ML estimates for possibly hypothetical materials (not calculations).

We ran ML-r²SCAN+rVV10 with HSE06 band edges on an orthorhombic TiSi(210) contact to SiO2(101) [I-42d] (remark: this method failed a lab check) and found that its electron injection barrier is 3.05 eV.
We ran ML-r²SCAN+rVV10 with HSE06 band edges on a hexagonal HfB2(0001) contact to tetragonal PtS(101) (remark: this method failed a lab check) and found that its electron injection barrier is 0.77 eV.
When a cubic ScSe(100) contact to cubic K3AuO(110) is calculated with ML-r²SCAN+rVV10 with HSE06 band edges (remark: this method failed a lab check), the electron injection barrier is 0.58 eV.
We ran ML-r²SCAN+rVV10 with HSE06 band edges on a cubic YAg(110) contact to orthorhombic YAlO3(001) (remark: this method failed a lab check) and found that its electron injection barrier is 2.79 eV.
We ran ML-r²SCAN+rVV10 with HSE06 band edges on Cmcm YGe3(010) on P63/mmc BN(0001) (remark: this method failed a lab check) and found that its electron injection barrier is 1.06 eV.
We ran ML-r²SCAN+rVV10 with HSE06 band edges on a cubic PdCu3(100) contact to rhombohedral BiFeO3(11-20) (remark: this method failed a lab check) and found that its electron injection barrier is 1.25 eV.
We ran ML-r²SCAN+rVV10 with HSE06 band edges on an orthorhombic Ni2Si(100) contact to trigonal BaMg2Sb2(0001) (remark: this method failed a lab check) and found that its electron injection barrier is 0.52 eV.
When an orthorhombic Ir2Si(010) contact to tetragonal Cu2CdSiTe4(001) is calculated with ML-r²SCAN+rVV10 with HSE06 band edges (remark: this method failed a lab check), the electron injection barrier is 0.66 eV.